Surrogate-model predictions

estimated HSE06 run on m-ZrO2, substitutional Ti on the Zr sublattice next to a N interstitial (remark: shallow levels aren't counted) finished: ε(+2/+1) − E_V = 1.97 eV
ML-HSE06 run on wurtzite GaN, interstitial Mn directly beside a single F atom replacing N (remark: shallow levels aren't counted) finished: E(+2/+1) − E_VBM = 2.24 eV
ML-HSE06 run on 4H-SiC, first-neighbour pair formed by Ca occupying one C site and one O atom in place of a host Si atom finished: binding energy, neutral complex from neutral partners = 4.13 eV
ML-r2SCAN run on HfO2 (space group Pca21), Hf-site Mn with an adjacent Hf vacancy carrying total charge -3, polar orthorhombic finished: migration barrier = 2.71 eV
ML-predicted HSE06 run on C (space group Fd-3m), Bi occupying one C site immediately neighbouring substitutional As on the C site finished: binding energy, neutral complex from neutral partners = 1.77 eV
surrogate r2SCAN run on HfZrO4 (space group Pc), Ar interstitial in charge state 0, ordered ferroelectric finished: migration barrier = 1.44 eV
ML-HSE06 run on zinc-blende SiGe (space group F-43m), O_Ge-Sn_Ge complex, an ordered alloy finished: energy gain upon O_Ge(+1) + Sn_Ge(0) → O_Ge–Sn_Ge(+1) = 0.32 eV
ML-estimated HSE06 run on α-Al2O3, complex of C on the O site and a Na interstitial (remark: shallow levels aren't counted) finished: +7/+5 charge-state transition energy above the VBM = 0.66 eV
estimated r2SCAN run on TiC, vacancy-mediated As_C (V_C partner), rock-salt finished: energy barrier for diffusion (excluding formation) = 4.59 eV
ML-predicted HSE06 run on alpha-quartz GeO2 (space group P3121), C_O substitutional defect with interstitial Cu as its nearest neighbour finished: binding energy, neutral complex from neutral partners = 2.93 eV
estimated HSE06 run on bixbyite In2O3 (space group Ia-3), Ni_i defect immediately neighbouring the S-on-O substitution finished: complex binding energy for total charge +1 = 0.2 eV
estimated HSE06 run on cubic Sc2O3 (space group Ia-3), B_Sc substitution paired with La on the Sc site (remark: shallow levels aren't counted) finished: charge transition level (-2/-4) below the conduction band minimum = 0.01 eV